Compound & Symmetry & Theory & Static dielectric constant \\
\hline
La2Mo3O12 & C2/c & ML-r²SCAN+U+rVV10, with HSE06's ε∞ & 12.1 \\
Na2CaP4O12 & P4/nbm & ML-r²SCAN & 6.9 \\
Hf$_{3}$ZrS$_{10}$ & Pmmm, #47 & ML-r²SCAN & 11.4 \\
MnTcO$_{4}$Cl & C2/m, #12 & ML-r²SCAN+U and HSE06 & 7.3 \\
K$_{3}$V$_{2}$AsO$_{8}$ & P1, #1 & ML-r²SCAN, with HSE06's ε∞ & 8.9 \\
C$_{6}$H$_{2}$NF$_{5}$ & Cc, #9 & ML-r²SCAN and r²SCAN+rVV10 & 3.62 \\
Be$_{2}$GeON$_{2}$ & P-4m2, #115 & ML-PBE0 & 8.5 \\
Ca$_{3}$Mg$_{3}$Al$_{2}$Sb$_{2}$P$_{4}$ & Pccn, #56 & ML-r²SCAN and r²SCAN+rVV10 & 14.9 \\
CaSbF5 & P21/c & ML-r²SCAN & 8.5 \\
C$_{7}$H$_{10}$O$_{5}$ & Cmcm, #63 & ML-r²SCAN and r²SCAN+rVV10 & 3.62 \\
V$_{5}$Fe$_{2}$NiS$_{2}$O$_{20}$ & R3m, #160 & ML-r²SCAN+U and HSE06 & 11.8 \\
BaBi$_{2}$O$_{4}$ & C2/m, #12 & ML-r²SCAN+rVV10 & 19.1 \\
Be$_{12}$Sb$_{4}$O$_{21}$ & Cmc2$_{1}$, #36 & ML-r²SCANh & 10.4 \\
Rb$_{2}$Ba$_{2}$UO$_{2}$S$_{4}$ & P-1, #2 & ML-r²SCAN & 10.9 \\
Cu$_{4}$ZrTe$_{4}$ & I-42m, #121 & ML-r²SCANh & 10.0 \\
Sr(PF6)F & P-1 & ML-r²SCAN and r²SCAN+rVV10 & 6.15 \\